# Output of a DFT surrogate for materials that may not exist (not calculations)

Y$_2$HfSTe$_6$ [#12] by ML-r2SCAN, of the electrons alone, at long wavelengths → refractive index anisotropy (Δn) 0.799